Machine-learning estimates for possibly hypothetical materials.

Sr2PtP3 (Fmmm), (113) surface
functional: ML-r²SCAN
surface formation energy: 0.73 J m-2

Cu(111) in contact with rock salt-structured VC(001)
functional: ML-r2SCAN+rVV10
remark: this method failed a lab check
work of separation: 2.41 J m-2

SrZn2MoN4 (#179)
functional: ML-r²SCAN
electron effective mass: 1.12 mₑ

AgVMoTeO8(100) slab (#13), from the bulk band edges
functional: ML-r²SCAN
VBM depth below vacuum: 6.83 eV